Formula  Symmetry  Theory  Result
C₁₅H₁₈ClNO  P1̄  ML-r²SCAN  static dielectric constant κ 3.80
TlInMo₂O₈(101̄1)  P3̄m1  ML-r²SCAN+rVV10  γ_surf 0.43 J/m²
SrIn2Si3O10  P21/m  ML-HSE  predicted band gap 5.13 eV
Co₃TaS₄(0001)  R3m  ML-r²SCAN  γ_surf 0.18 J/m²